Output of a DFT surrogate for real and hypothetical materials (not simulated directly):

ML-DFT (r2SCAN) run on N14P3Ti16Zr3 (space group P6_3/mmc, no. 194) finished: estimated band gap = 0.00 eV
ML-DFT (r2SCAN) run on Sr3Ga2O6 (space group Cmc21), (100) surface finished: ionization energy = 4.48 eV
ML-DFT (r2SCAN) run on amorphous Te40Nb33Zr16W11 oxide (remark: a learned potential made the glass) finished: static dielectric constant = 21.1
ML-r2SCAN with HSE06 band edges run on Y5Sn3 on diamond(110) (remark: this method failed a lab check) finished: electron barrier = 4.13 eV
ML-r2SCAN with hybrid band edges run on a-Ti0.7Sn0.3O2 on a Si substrate (remark: a learned potential made the glass; this method failed a lab check) finished: electron barrier = 0.16 eV
ML-r2SCAN+rVV10 with HSE06 band edges run on F2NP (space group Cmc2_1, no. 36), interstitial Cu (Cu_i), at the chemical potential limit most favorable to the defect (remark: further charges may be stable) finished: formation energy with Fermi level in mid gap = 3.05 eV
ML-DFT (r2SCAN) run on TiZn6Te3O14 (space group Cc) (remark: without LO-TO splitting) finished: highest zone-center phonon frequency = 823 cm-1
ML-HSE06 with spin–orbit coupling run on junction between Ge0.875Si0.125 and Al0.4375In0.5625P, coherently strained to (001)-oriented In0.0625Ga0.9375As (remark: this method failed a lab check) finished: hole barrier from the first layer into the second = 1.19 eV
ML-r2SCAN+U run on Ge6O24V7 (space group P-6m2, no. 187), neutral missing vanadium atom (Va_V), V-rich limit finished: formation energy = 5.73 eV
ML-DFT (r2SCAN) run on verbeekite (palladium diselenide), (10-1) face finished: ionization energy = 5.41 eV
ML-DFT (r2SCAN) run on Ni2Rh3V (space group Cmmm, no. 65) finished: estimated band gap = 0.00 eV
an ML model of a dielectric-dependent hybrid with spin–orbit coupling run on PbTiO3/LaSc0.5In0.5O3 on Ba0.5Pb0.5TiO3(001) (remark: this method failed a lab check) finished: electron barrier from the first layer into the second = 3.12 eV